Surrogate-model predictions for possibly hypothetical materials (not first-principles results).

Br on S's site in HfS3 (space group Cmcm) was studied in ML-hybrid DFT (HSE06) (remark: further charges may be stable), where its trap level Et − Ev (+/0) equals 1.68 eV. CeCr₂B₆(105) (space group No. 71) was studied in ML-DFT (r2SCAN), where its surface energy equals 2.49 J/m². HfGeO₄(001) (space group No. 88) was studied in ML-RPBE, where its adsorption energy of NH₂ calculated with the RPBE functional equals 1.20 eV. Sn₄As₂Se (space group No. 12) was studied in ML-r2SCAN+rVV10, where its ħω_p equals 3.50 eV. Within ML-DFT (r2SCAN), the interchange of one Ge atom and one Si atom in ordered BeGe₀.₅Si₀.₅N₂ (space group No. 82) (charge: 0) is found to have a formation energy of a pair of neighbouring anti-site defects of 0.13 eV. the interface of AgNbO3 with BiAlxGa1−xO3 (x = 0.75), coherently strained to (001)-oriented CaTiO3 was studied in an ML model of a dielectric-dependent hybrid + SOC (remark: this method failed a lab check), where its conduction-band edge of BiAl₀.₇₅Ga₀.₂₅O₃ above that of AgNbO₃ equals 0.81 eV. Within ML-hybrid DFT (HSE06), LiY₆Ni₂ (space group No. 71) is found to have an estimated band gap Eg of 0.00 eV. Within ML-r2SCAN+rVV10, amorphous 47.1Al₂O₃·38.2CaO·14.7SiO₂ (remark: a learned potential made the glass) is found to have a volumetric mass density of 2.92 g cm⁻³.